According to ML-r²SCAN+U and HSE06, Lu₂V₂O₇ (P1) has a strongest infrared line's intensity of 1979 km/mol. At the ML-r²SCAN and HSE06 level, Gd₂Ge₂O₇ (gadolinium digermanate) (C2/m) shows a strongest infrared line's intensity of 1786 km/mol. At the ML-r²SCAN and HSE06 level, GaEu2Cl6 (P42/mnm) shows a strongest infrared line's intensity of 426 km/mol. At the ML-r²SCAN and HSE06 level, BaCuV₂O₇ (Pnma) shows a strongest infrared line's intensity of 2260 km/mol. At the ML-DFT (r2SCAN) level, NiCaLaBiO₆ (Pc) shows a strongest infrared line's intensity of 801 km/mol. According to ML-DFT (r2SCAN), MgZr4Zn3B8O24 (P2/c) has a strongest infrared line's intensity of 6202 km/mol. According to ML-DFT (r2SCAN), PtBiTaO₆ (P4₂nm) has a strongest infrared line's intensity of 2666 km/mol. At the ML-r²SCAN+U and HSE06 level, Sr2Cr2OS2F2 (I4/mmm) shows a strongest infrared line's intensity of 1339 km/mol. At the ML-r²SCAN+U and PBEsol+U level, Cr₃(SbO₄)₂ (P2₁/c) shows a strongest infrared line's intensity of 1620 km/mol. According to ML-DFT (r2SCAN), Na₂LiAl₃F₁₂ (Cmc2₁) has a strongest infrared line's intensity of 624 km/mol. According to ML-DFT (r2SCAN), Sc₅Ga₃Te₁₀Se₆ (P3̄) has a strongest infrared line's intensity of 1944 km/mol. According to ML-DFT (r2SCAN), KLaO₂ (C2/c) has a strongest infrared line's intensity of 989 km/mol.